Estimated by a model fitted to DFT

MgO(001) covered by Al3Sc(111) by estimated r2SCAN+rVV10 (remark: this method failed a lab check: a work of adhesion's change between two substrates) → work of separation 0.67 J/m²
Hf3Ge2(100) [P4/mbm]/Ba3SiO5(001) [I4/mcm] stack by estimated r2SCAN+rVV10 (remark: this method failed a lab check: work of separation) → work of separation 1.76 J/m²
FeRh(100) [Pm-3m]/LuPd(100) [Pm-3m] stack by estimated r2SCAN+rVV10 → work of separation 3.79 J/m²
LuRh2(111) [Fd-3m]/V6C5(0001) [P3_112] stack by estimated r2SCAN+rVV10 → work of separation 5.08 J/m²
ScPt3(111) [Pm-3m]/NaCl(100) [Fm-3m] stack by estimated r2SCAN+rVV10 (remark: this method failed a lab check: work of separation) → work of separation 0.55 J/m²
AlB2(10-11) [P6/mmm]/MgF2(101) [P4_2/mnm] stack by estimated r2SCAN+rVV10 (remark: this method failed a lab check: work of separation) → work of separation 0.58 J/m²
Ta2Si(101) [I4/mcm]/ZrSe2(0001) [P-3m1] stack by estimated r2SCAN+rVV10 (remark: this method failed a lab check: work of separation) → work of separation 1.28 J/m²
WP2(010) [Cmc2_1]/Bi2MgO6(100) [P4_2/mnm] stack by estimated r2SCAN+rVV10 (remark: this method failed a lab check: work of separation) → work of separation 3.67 J/m²
NbGe2(10-10) [P6_222]/V3Sb(110) [Pm-3n] stack by estimated r2SCAN+rVV10 → work of separation 5.16 J/m²
SrGa4(103) [I4/mmm]/InGaN2(010) [Pmc2_1] [wurtzite (10-10)] stack by estimated r2SCAN+rVV10 (remark: this method failed a lab check: work of separation) → work of separation 1.7 J/m²
Ni2Si(101) [Pnma]/InTaO4(010) [P2/c] stack by estimated r2SCAN+rVV10 (remark: this method failed a lab check: work of separation) → work of separation 1.74 J/m²
Cc Ga2Se3(010) on R-3m KLaO2(0001) by estimated r2SCAN+rVV10 → work of separation 0.26 J/m²
NbP(101) [I4_1md]/Ti4O5(100) [I4/m] stack by estimated r2SCAN+rVV10 → work of separation 2.58 J/m²
RuB2(210) covered by Cu(001) by estimated r2SCAN+rVV10 (remark: this method has passed no lab check, and failed one on pairs that react) → work of separation 3.24 J/m²
TiC(100) [Fm-3m]/RbSmSe2(0001) [R-3m] stack by estimated r2SCAN+rVV10 (remark: this method failed a lab check: work of separation) → work of separation 0.27 J/m²
TiAl(001) [P4/mmm]/CuAlSe2(103) [I-42d] stack by estimated r2SCAN+rVV10 (remark: this method failed a lab check: work of separation) → work of separation 2.84 J/m²
TmAu(100) [Pm-3m]/Ba3SnO(100) [Pm-3m] stack by estimated r2SCAN+rVV10 → work of separation 1.73 J/m²
Fd-3m NdPt2(110) on Fm-3m Pt(111) by estimated r2SCAN+rVV10 → work of separation 3.78 J/m²
PbTi3O7(101) [P2_1/m]/Si(111) [Fd-3m] stack by estimated r2SCAN+rVV10 → work of separation 1.51 J/m²
Cu(110) [Fm-3m]/Ag(110) [Fm-3m] stack by estimated r2SCAN+rVV10 → work of separation 2.36 J/m²
R-3 Mo3Te4(11-20) on Fd-3m ZnAl2S4(110) by estimated r2SCAN+rVV10 (remark: this method failed a lab check: work of separation) → work of separation 0.43 J/m²
Nb3S4(11-20) [P6_3/m]/MoO2(100) [P2_1/c] stack by estimated r2SCAN+rVV10 → work of separation 0.63 J/m²
Mo2C(101) covered by Al(001) by estimated r2SCAN+rVV10 (remark: this method has passed no lab check, and failed one on pairs that react) → work of separation 3.74 J/m²
I4/mmm TaNi2(110) on Pm-3m VRh3(110) by estimated r2SCAN+rVV10 → work of separation 5.1 J/m²